Output of a DFT surrogate for real and hypothetical materials (not first-principles results)

Task: estimate the ML-HSE06 hybrid DFT result for RbZnInAs₂ [No. 12].
Answer: predicted bandgap 0.82 eV

Q: What does ML-HSE06 hybrid DFT give for PtIn2Se5 [R-3m]?
A: The predicted bandgap is 0.33 eV.

Task: estimate the ML-HSE06 hybrid DFT result for KRb₂Ag₁₅Cl₁₂F₆ [No. 1].
Answer: predicted bandgap 2.22 eV

Task: estimate the ML-DD-r2SCANH with spin-orbit coupling result for Al₃B₅O₁₂ [No. 230].
Answer: predicted bandgap 9.51 eV

Q: What does ML-HSE06+D3 give for K4Si2Se3S3 [P1]?
A: The predicted bandgap is 3.67 eV.

Task: estimate the ML-HSE06 hybrid DFT result for C20H30F6MnP [C2/m].
Answer: predicted bandgap 4.08 eV

Q: What does ML-HSE06 hybrid DFT give for CaAg2Ge [P4/nmm]?
A: The predicted bandgap is 0.00 eV.

Task: estimate the ML-HSE06 hybrid DFT result for GeSbSe₂Br [No. 166].
Answer: predicted bandgap 0.84 eV

Q: What does ML-HSE06 hybrid DFT give for Zn₃Sc₂N₄ [No. 186]?
A: The predicted bandgap is 2.24 eV.

Q: What does ML-HSE06 hybrid DFT give for Fe2CrBa3 [P21/m]?
A: The predicted bandgap is 0.00 eV.

Q: What does ML-HSE06 hybrid DFT give for BaAg₂Se₂ [No. 12]?
A: The predicted bandgap is 1.56 eV.

Task: estimate the ML-HSE06+D3 result for K₂Li₂CaSn₂ [No. 166].
Answer: predicted bandgap 0.06 eV

Q: What does ML-HSE06 hybrid DFT give for CsCoScF₆ [No. 12]?
A: The predicted bandgap is 5.00 eV.

Q: What does ML-HSE06 hybrid DFT give for NaSr₅SnSe₅ [No. 6]?
A: The predicted bandgap is 1.21 eV.

Task: estimate the ML-HSE06 hybrid DFT result for Mg7Sc7In3Ag14Pd7 [P4/mmm].
Answer: predicted bandgap 0.00 eV

Task: estimate the ML-HSE06 hybrid DFT result for Ba₆TmRe₃N₂O₁₂ [No. 38] (remark: 4f levels left out).
Answer: predicted bandgap 0.91 eV

Q: What does ML-HSE06 hybrid DFT give for NbTlInH₄RuCl₁₆ [No. 12]?
A: The predicted bandgap is 1.82 eV.

Q: What does ML-DD-RSH-CAM with spin-orbit coupling give for ordered WBSe₂.₇₅S₀.₂₅ [No. 164]?
A: The predicted bandgap is 1.67 eV.

Task: estimate the ML-HSE06 hybrid DFT result for Ba₄Ti₃IrO₁₂ [No. 83].
Answer: predicted bandgap 1.32 eV

Q: What does ML-DD-r2SCANH with spin-orbit coupling give for KSc2TlTe4 [P1]?
A: The predicted bandgap is 1.36 eV.

Q: What does ML-HSE06 hybrid DFT give for Y3InSe6 [P63mc]?
A: The predicted bandgap is 1.86 eV.

Task: estimate the ML-HSE06 hybrid DFT result for Ba2Ag6SeO15 [P1].
Answer: predicted bandgap 1.02 eV

Q: What does ML-HSE06 hybrid DFT give for Y₂Ti₄O₁₁ [No. 176]?
A: The predicted bandgap is 4.62 eV.

Task: estimate the ML-HSE06 hybrid DFT result for Al3BC3 [P63cm].
Answer: predicted bandgap 2.54 eV